Surrogate-model predictions

P6̄m2 ZrTe(112̄0) grown on P4/mmm NbRu(111)
functional: ML-predicted r²SCAN+rVV10
work of separation: 3.17 J/m²

P6/mmm YB2(11-20) on C2/m NbSb2(001)
functional: ML-predicted r²SCAN+rVV10
work of separation: 2.8 J/m²

I-42d CuBS2(110) on R-3m NaYS2(10-14)
functional: ML-predicted r²SCAN+rVV10
work of separation: 0.39 J/m²

Li(110) on a Ca-terminated CaSnO₃(010) substrate
functional: ML-predicted r²SCAN+rVV10
remark: this method failed a lab check: a work of adhesion's change between two substrates
work of separation: 1.13 J/m²